Estimates from a network trained on simulations for materials that may not exist

ML-r²SCAN run on monoclinic NaSmP₄O₁₂ (P2₁/c, #14), (0 0 1) facet finished: surface energy σ = 0.62 J/m2